amorphous W62Al38 oxide by ML-r2SCAN with HSE06's shift (remark: a learned potential made the glass; this method failed a lab check) → predicted optical band gap E_g from the Tauc plot 4.26 eV